Crystal  Symmetry  Theory  Index of refraction
Ni2Pb3W3O13  Pc  ML-DFT-HSE06  2.37
Zr3SnO8  P-43m  ML-r2SCAN, of the electrons alone, at long wavelengths  2.23
SbS2  P21/c  ML-DFT-r2SCAN  3.15
Ag3NbS4  P-43m  ML-DFT-r2SCAN  2.22
Y3MgBi2Te12Ir2Cl  P21/m  ML-r2SCAN, of the electrons alone, at long wavelengths  3.75
Ag3TaTe4  P-43m  ML-r2SCAN and r2SCAN+rVV10  2.60
K4BiMoO3F7  R3  ML-DFT-HSE06  1.564
Ag2HgSiSe4  I-42m  ML-r2SCAN and r2SCAN+rVV10  2.99
NaAlH4  Pnma  ML-DFT-r2SCAN  1.657
BaZrGe2O7  P21/c  ML-DFT-HSE06  1.80
CsLaCdO3  P21/m  ML-DFT-HSE06  1.84
SrB2C2  I4/mcm  ML-DFT-HSE06  3.18
β-NiB4O7  -  ML-DFT-HSE06  1.78
KBiS2  R-3m  ML-r2SCAN and r2SCAN+rVV10  2.65
Sr2Si6O11N2  Cm  ML-r2SCANh, of the electrons alone, at long wavelengths  1.624
molybdomenite (PbSeO3)  -  ML-DFT-r2SCAN  2.10
MoSeBr  P-4m2  ML-DFT-HSE06  2.88
K6CdBr8  Fm-3m  ML-DFT-HSE06  1.591
CsCu3S2  P-3m1  ML-DFT-HSE06  2.09
Hg3CdFe2S2Cl6  P-1  ML-HSEsol, of the electrons alone, at long wavelengths  2.08
LaAgCr2O8  I-4  ML-DFT-HSE06  2.15
Rb3Fe2Br9  P63/mmc  ML-r2SCAN+U+rVV10 and HSE06  1.90
Zn2FeSbO6  R3  ML-r2SCAN+U and HSE06  2.12
BaSnCoSe3  Cmcm  ML-r2SCAN+rVV10 and HSE06  2.98